TbSbAu2O4 (R-3m) was studied in ML-DFT-r2SCAN, where its static dielectric constant equals 14.7. Si0.47Sr0.39Ta0.14OxNy glass (N/(N+O) = 0.18) was studied in ML-DFT-r2SCAN (remark: a learned potential made the glass), where its formation energy equals -2.75 eV per atom. The (211) face of Mg2Cd2S3Se (P-4m2) was studied in ML-r2SCAN+rVV10, where its surface energy equals 0.72 J/m². A Fe-for-Sn substitution in MgBeSn2As4 (I-4) was studied in ML-r2SCAN+rVV10 with HSE06 band edges (remark: further charges may be stable), where its acceptor level (0/−1) above Ev equals 0.30 eV. Sc3MnZn2 (P4/mmm) was studied in ML-DFT-r2SCAN, where its estimated bandgap equals 0.00 eV. BiVSiO6 (P-6c2) was studied in ML-r2SCAN+rVV10, where its mh* equals 0.85 m_0. a HfSi/CdZnTe2(001) Schottky junction was studied in ML-DFT-r2SCAN, where its interfacial energy equals 0.91 J/m². Within ML-DFT-r2SCAN, TiAl7InGa7Pt20 (Pm) is found to have a plasma frequency ωp of 3.57 eV. Within ML-DFT-r2SCAN, Cs2BaSrF6 (P21/c) is found to have a formation enthalpy of -3.61 eV per atom. Zr40Mn3Nb21C8 (P63/mcm) was studied in ML-DFT-r2SCAN, where its estimated bandgap equals 0.00 eV. Within an ML model of a dielectric-dependent hybrid+SOC, Ba0.5Ca0.5HfO3/AgNbO3 grown on K0.5Na0.5NbO3(001) (remark: this method failed a lab check) is found to have a VBM of Ba0.5Ca0.5HfO3 relative to AgNbO3 of -1.15 eV. Within ML-DFT-r2SCAN, Li2MgSiTe4 (Pc) is found to have a modulus of rigidity (G) of 10.9 GPa. Al2O3-La2O3-Ta2O5 glass (35 mol% La2O3 and 16 mol% Ta2O5, balance Al2O3) was studied in ML-DFT-r2SCAN (remark: a learned potential made the glass), where its estimated gap with tail states equals 4.18 eV. monolayer ZrSe2 on AuIn2(111) was studied in ML-r2SCAN+rVV10 with HSE06 band edges (remark: this method failed a lab check), where its barrier height ΦBn equals 0.24 eV. Within ML-DFT-r2SCAN, CaCu2SiSeS3 (Cm) is found to have a modulus of rigidity (G) of 20.2 GPa. Within ML-DFT-HSE06, CdInAsTe (Pmn21) is found to have an estimated bandgap of 0.80 eV. Within ML-DFT-r2SCAN, Ba2PoO4 (I4/mmm) is found to have a bulk modulus K of 89 GPa. Within ML-G0W0 with spin-orbit coupling, Be2SeS (P21) is found to have an estimated bandgap of 4.69 eV. cubic C(110)/Pa(110) was studied in ML-r2SCAN+rVV10 (remark: this method failed a lab check), where its work of separation (WoS) equals 5.26 J/m². Cr(100)/Na2S(110) was studied in ML-r2SCAN+rVV10 (remark: this method failed a lab check), where its work of separation (WoS) equals 0.79 J/m². Within ML-r2SCAN on a learned potential's paths, Va_{O} migration in Sr2IrNbO6 (C2/m) (ion charge: -2, path: the easiest) is found to have a migration barrier of 1.51 eV. Y3Ni8Ga (R3m) was studied in ML-DFT-r2SCAN, where its bulk modulus K equals 138 GPa. Within ML-DFT-r2SCAN, a neutral vacant Co site in U2Co6Al19 (C2/m) (Co-rich chemical potentials) is found to have a defect formation enthalpy ΔHf of 2.00 eV. Within ML-DFT-r2SCAN, Fe2CuAl3 (P4/mmm) is found to have a plasma frequency ωp of 3.24 eV. Within ML-r2SCAN+rVV10, the (0001) face of RbAc2SbTe2 (P-3m1) is found to have an ionisation energy of 1.77 eV. Within ML-vdW-DF3-opt2, MnRh3S4 (P-43m) is found to have an estimated bandgap of 0.00 eV. Within ML-DFT-r2SCAN, Ru in Ta at 500 K is found to have a free energy of solute segregation to grain boundaries of -0.45 eV. Within an ML model of the study of adsorption in HSE06+D4 (starting from r2SCAN's structures), the (012) surface of SrBa2GeBr2 (F222) is found to have an adsorption energy ΔE_H calculated with HSE06+D4 of -0.21 eV. Ti4Mg5 (I4/mmm) was studied in ML-DFT-r2SCAN, where its plasma frequency ωp equals 2.60 eV. Rb3Li3Te2Se (Cm) (at 300 K) was studied in ML-r2SCAN+rVV10, where its isotopically pure κph equals 1.09 W/(m K). a VIr/AlN(000-1) Schottky junction was studied in ML-r2SCAN with HSE06 band edges (remark: this method failed a lab check), where its barrier height ΦBn equals 2.04 eV. Re4SiTc4Mo6P (P4/mmm) was studied in ML-DFT-r2SCAN, where its formation enthalpy equals -0.15 eV per atom.